Crystal; Method; Remark; Interfacial work of separation [J m⁻²]
Ag(111)/MgF2(100) (rutile type); ML-r2SCAN+rVV10; this method failed a lab check; 0.32